Surrogate-model predictions

Rh(111) on GeO2(101) (rutile structure) by ML-r²SCAN+rVV10 (remark: this method failed a lab check: a work of adhesion's change between two substrates) => W_sep 1.68 J/m²
V2O5(001) covered by Pt(111) by ML-r²SCAN+rVV10 (remark: this method failed a lab check: a work of adhesion's change between two substrates) => W_sep 0.7 J/m²
Zr(0001) on HfC(001) (rock salt structure) by ML-r²SCAN+rVV10 (remark: this method has passed no lab check, and failed one on pairs that react) => W_sep 3.08 J/m²
Fm-3m Fe3Al(100) on I-42m Cu2HgGeS4(001) by ML-r²SCAN+rVV10 (remark: this method failed a lab check: work of separation) => W_sep 2.84 J/m²
AlTi4N3(0001) covered by Nb3Au(100) by ML-r²SCAN+rVV10 => W_sep 4.68 J/m²
Pm-3n Nb3Sn(110) on Fm-3m NdTe(100) by ML-r²SCAN+rVV10 => W_sep 2.16 J/m²
SrMg2Sb2(10-11) covered by Pt(100) by ML-r²SCAN+rVV10 (remark: this method failed a lab check: work of separation) => W_sep 2.54 J/m²
TiO2(100) [P42/mnm] covered by KHgF3(100) by ML-r²SCAN+rVV10 => W_sep 1.43 J/m²